Estimated by a model fitted to DFT

GaSb (gallium(III) antimonide), strontium–vacancy pair moving on the gallium sublattice, 2+ charge state | surrogate DFT-r2SCAN | migration barrier 1.99 eV
4H-carborundum (No. 186), Li$_\text{i}$-Sc$_\text{C}$ complex | surrogate DFT-HSE06 | E$_{b}$ (positive = bound) for (Sc$_\text{C}$–Li$_\text{i}$)$^{+1}$ from Sc$_\text{C}^{0}$ + Li$_\text{i}^{+1}$ 0.91 eV
CuAu-I ordered GaInAs$_{2}$ (No. 115), C$_\text{Ga}$-Al$_\text{In}$ complex, ordered alloy phase | estimated DFT-HSE06 | E$_{b}$ (positive = bound) for E$_{F}$ at the CBM -0.06 eV
bixbyite indium sesquioxide (No. 206), Mo$_\text{In}$-Ga$_\text{O}$ complex | estimated DFT-HSE06 (remark: shallow levels aren't counted) | (+1/+2) thermodynamic transition level above the valence band edge 2.21 eV
GaN (P63mc), Li migration by the vacancy mechanism, wurtzite, on Ga's site, paired with a vacancy of Ga, charge -5 | ML-DFT-r2SCAN | migration barrier 1.88 eV
GaAs (gallium monoarsenide), diffusion of interstitial iodine, 1+ charge state | surrogate DFT-r2SCAN | migration barrier 1.12 eV
alpha-aluminium oxide, Va$_\text{Al}$-Li$_\text{Al}$ complex | surrogate DFT-HSE06 | E$_{b}$ (positive = bound) for (Li$_\text{Al}$–Va$_\text{Al}$)$^{-2}$ from Li$_\text{Al}^{-2}$ + Va$_\text{Al}^{0}$ 0.65 eV
Si (elemental silicon), Cu$_\text{i}$-Ag$_\text{Si}$ complex | ML-estimated DFT-HSE06 | E$_{b}$ (positive = bound) for neutral defects 1.23 eV
trigonal SiO$_{2}$ (silicon(IV) oxide) (No. 154), diffusion of interstitial iron, α-quartz, neutral charge state | estimated DFT-HSE06 | migration barrier 0.27 eV
Ge (germanium), strontium–vacancy pair moving on the germanium sublattice, 4- charge state | ML-DFT-r2SCAN | migration barrier 2.15 eV
baddeleyite-type hafnium dioxide, K$_\text{i}$-Zr$_\text{Hf}$ complex | ML-DFT-HSE06 | E$_{b}$ (positive = bound) for Fermi level at the host's own trapped hole's level 0.05 eV
trigonal GeO$_{2}$ (germanium oxide) (No. 152), diffusion of interstitial niobium, α-quartz, 3+ charge state | ML-estimated DFT-HSE06 | migration barrier 1.7 eV
monoclinic zirconium oxide, La$_\text{Zr}$-Ba$_\text{Zr}$ complex | ML-estimated DFT-HSE06 | E$_{b}$ (positive = bound) for E$_{F}$ at midgap -0.09 eV
β-gallia (No. 12), Sc$_\text{Ga}$-Cl$_\text{O}$ complex | ML-predicted DFT-HSE06 | E$_{b}$ (positive = bound) for (Cl$_\text{O}$–Sc$_\text{Ga}$)$^{+1}$ from Cl$_\text{O}^{+1}$ + Sc$_\text{Ga}^{0}$ -0.13 eV
cubic BAs (boron monoarsenide) (No. 216), diffusion of interstitial hafnium, zinc-blende, neutral charge state | ML-predicted DFT-HSE06 | migration barrier 2.53 eV
A-lanthanum(III) oxide, Ta$_\text{La}$-Mg$_\text{La}$ complex | ML-DFT-HSE06 | E$_{b}$ (positive = bound) for (Mg$_\text{La}$–Ta$_\text{La}$)$^{-1}$ from Mg$_\text{La}^{-1}$ + Ta$_\text{La}^{0}$ 0.26 eV
AlN (aluminium nitride), tellurium–vacancy pair moving on the nitrogen sublattice, 2+ charge state | ML-predicted DFT-HSE06 | migration barrier 4.88 eV
ceria (cerium dioxide), pair made of a substitutional Ag impurity at the Ce site and a substitutional Mg impurity at the Ce site | ML-estimated DFT-HSE06 | E$_{b}$ (positive = bound) for (Ag$_\text{Ce}$–Mg$_\text{Ce}$)$^{-5}$ from Ag$_\text{Ce}^{-3}$ + Mg$_\text{Ce}^{-2}$ -0.31 eV
monoclinic InGaZnO$_{4}$ (indium gallium zinc oxide) (No. 10), Si$_\text{Ga}$-Al$_\text{In}$ complex, ordered alloy phase | ML-predicted DFT-HSE06 | E$_{b}$ (positive = bound) for neutral defects 0.02 eV
Si2N2O (Cmc21), Zn on Si's site next to a vacancy of Si | ML-predicted DFT-HSE06 | E$_{b}$ (positive = bound) for E$_{F}$ at the CBM -2.64 eV
c-boron nitride, Cl$_\text{i}$-C$_\text{N}$ complex | estimated DFT-HSE06 (remark: shallow levels aren't counted) | (−2/0) thermodynamic transition level above the valence band edge 5.16 eV
cubic calcium difluoride, Zr$_\text{Ca}$-Ta$_\text{Ca}$ complex | ML-predicted DFT-HSE06 | E$_{b}$ (positive = bound) for E$_{F}$ at midgap -0.58 eV
hexagonal MoS$_{2}$ (molybdenum(IV) sulfide) (No. 194), diffusion of interstitial gallium, bulk 2H, 1- charge state | estimated DFT-HSE06 | migration barrier 1.19 eV
C (Fd-3m), S on C's site next to interstitial F | surrogate DFT-HSE06 (remark: shallow levels aren't counted) | (−1/0) thermodynamic transition level above the valence band edge 4.56 eV
beta-trisilicon tetranitride, Sc$_\text{Si}$-S$_\text{N}$ complex | ML-DFT-HSE06 (remark: shallow levels aren't counted) | (0/+1) thermodynamic transition level above the valence band edge 0.37 eV
ZnO (zinc monoxide), Nb$_\text{Zn}$-C$_\text{O}$ complex | ML-estimated DFT-HSE06 (remark: shallow levels aren't counted) | (0/+1) thermodynamic transition level above the valence band edge 2.21 eV
zincblende SiGe, Ni$_\text{Ge}$-C$_\text{Si}$ complex, ordered alloy phase | estimated DFT-HSE06 | E$_{b}$ (positive = bound) for neutral defects 0.41 eV
monoclinic HfZrO$_{4}$ (hafnium zirconate) (No. 7), Va$_\text{O}$-Cd$_\text{Hf}$ complex, ordered alloy phase | ML-predicted DFT-HSE06 | E$_{b}$ (positive = bound) for (Cd$_\text{Hf}$–Va$_\text{O}$)$^{-2}$ from Cd$_\text{Hf}^{-2}$ + Va$_\text{O}^{0}$ 1.06 eV
wurtzite beryllium monoxide, Li$_\text{Be}$-C$_\text{O}$ complex | ML-estimated DFT-HSE06 (remark: shallow levels aren't counted) | (+1/+2) thermodynamic transition level above the valence band edge 2.37 eV